Estimated by a model fitted to DFT

crystal & functional & W_sep [J m-2] \\
\hline
Cmcm ScSi(010) on top of Pnma PtGe(101) & surrogate r²SCAN+rVV10 & 2.62 \\